A fitted model's guesses for real and hypothetical materials:

Calculations on AuNdSn in P6$_3$mc with ML-DFT-HSE06 (remark: 4f levels left out) yield an estimated bandgap energy of 0.00 eV.

With ML-DFT-HSE06, we obtain for As$_3$GaSr$_3$ in Cmce an estimated bandgap energy of 1.19 eV.

Calculations on zinc orthotitanate (Zn$_2$TiO$_4$) in C2/m with ML-DFT-HSE06 yield an estimated bandgap energy of 3.83 eV.

Calculations on C$_{36}$H$_{36}$Fe$_2$O$_2$S$_2$Sn in P1 with ML-HSE06+D3 yield an estimated bandgap energy of 3.96 eV.

With ML-DFT-HSE06, we obtain for F$_2$HKMg in Cm an estimated bandgap energy of 6.54 eV.

With ML-DFT-HSE06, we obtain for Sc12ReN3O in Cmmm an estimated bandgap energy of 0.00 eV.

With ML-DFT-HSE06, we obtain for BIrV$_2$ in Cmcm an estimated bandgap energy of 0.00 eV.

With ML-DFT-HSE06, we obtain for CoO$_{56}$Si$_7$V$_{16}$ in P$\bar{1}$ an estimated bandgap energy of 2.39 eV.

Calculations on Ag3BS3 in R3c with ML-DFT-HSE06 yield an estimated bandgap energy of 1.98 eV.

Calculations on Nd$_2$Sb$_4$Zn in P$\bar{4}$m2 with ML-DFT-HSE06 (remark: 4f levels left out) yield an estimated bandgap energy of 0.00 eV.

Calculations on Ca$_5$Ho$_4$O$_{13}$Ti in P$\bar{1}$ with ML-GW (G₀W₀@r2SCAN) (remark: 4f levels left out) yield an estimated bandgap energy of 5.55 eV.

With ML-DFT-HSE06, we obtain for BaCa$_2$O$_3$ in P2$_1$/m an estimated bandgap energy of 4.08 eV.

With ML-DFT-HSE06, we obtain for C$_4$Hf$_2$O$_{18}$Ti$_3$ in I$\bar{4}$ an estimated bandgap energy of 4.20 eV.

Calculations on Ag$_5$In$_5$N$_{48}$S$_{12}$Tl$_2$ in P2/m with ML-DFT-HSE06 yield an estimated bandgap energy of 2.86 eV.

Calculations on H$_{34}$N$_4$S$_{28}$ in P$\bar{1}$ with ML-DFT-HSE06 yield an estimated bandgap energy of 3.14 eV.

With ML-DFT-HSE06, we obtain for AlInRu$_2$ in Pmmn an estimated bandgap energy of 0.00 eV.

With ML-DFT-HSE06, we obtain for Br$_6$K$_2$V in R3 an estimated bandgap energy of 1.57 eV.

Calculations on Rb$_2$S$_4$Zn$_3$ in Ibam with ML-HSE06+D3 yield an estimated bandgap energy of 3.90 eV.

Calculations on AsHMn$_2$O$_5$ in Pnnm with ML-DFT-HSE06 yield an estimated bandgap energy of 3.29 eV.

Calculations on As$_2$Cs$_4$Hg in R$\bar{3}$m with ML-HSE06 with spin-orbit coupling yield an estimated bandgap energy of 1.19 eV.

With ML-DFT-HSE06, we obtain for Hf(SO4)2·4H2O in Fddd an estimated bandgap energy of 6.77 eV.

With ML-G0W0 with spin-orbit coupling, we obtain for AlAsCdTe in R3m an estimated bandgap energy of 1.48 eV.

With ML-DFT-HSE06, we obtain for Cr$_2$GaSi in P4/mmm an estimated bandgap energy of 0.00 eV.

With ML-DFT-HSE06, we obtain for the bismuth yttrium aluminum oxide Bi₂YAlO₆ in P2₁/c an estimated bandgap energy of 3.85 eV.

Calculations on calcium magnesium oxide (CaMgO$_2$) in P4/n with ML-DFT-HSE06 yield an estimated bandgap energy of 4.92 eV.

Calculations on olivine-type Mn$_2$Se$_4$Si with ML-DFT-HSE06 yield an estimated bandgap energy of 2.00 eV.

With ML-GW (G₀W₀@r2SCAN), we obtain for Al$_2$S$_9$Sb$_6$Te$_3$ in Pmm2 an estimated bandgap energy of 1.19 eV.

Calculations on Dion–Jacobson layered perovskite CsLaNb$_2$O$_7$ with ML-DFT-HSE06 yield an estimated bandgap energy of 3.05 eV.

Calculations on Br$_6$FeTh in R$\bar{3}$ with ML-DFT-HSE06 yield an estimated bandgap energy of 3.37 eV.

Calculations on Ba6Y3Cr11Sn2O28 in P1 with ML-DFT-HSE06 yield an estimated bandgap energy of 1.88 eV.

Calculations on Ba$_2$InO$_5$Y in Pm with ML-DFT-HSE06 yield an estimated bandgap energy of 3.58 eV.

Calculations on AsCuS in C2/m with ML-DFT-HSE06 yield an estimated bandgap energy of 0.00 eV.